Estimates, from a fitted model

FHf$_3$O$_{10}$Y$_3$ is known to have a room-temperature ML-estimated volume per atom of 12.4 Å³.
V5Sr2O12 is known to have a room-temperature ML-estimated volume per atom of 12.9 Å³.
InK$_3$S$_4$Ta$_4$ is known to have a room-temperature ML-estimated volume per atom of 23 Å³.
CuLaP is known to have a room-temperature ML-estimated volume per atom of 20 Å³.